Estimated by a model fitted to DFT

According to ML-predicted DFT-HSE06, the V(Mg)–Cuᵢ complex in cubic magnesium oxide (MgO) (space group Fm-3m) has a binding energy E_b for (V(Mg)-Cuᵢ)²⁺ formed from V(Mg)⁰ + Cuᵢ²⁺ (positive means attraction) of 2.81 eV.
At the ML-estimated DFT-HSE06 level, C on Hf's site next to W on Hf's site in HfO2 (space group Pca21) shows a binding energy E_b for (C(Hf)-W(Hf))¹⁻ formed from C(Hf)¹⁻ + W(Hf)⁰ (positive means attraction) of 0.86 eV.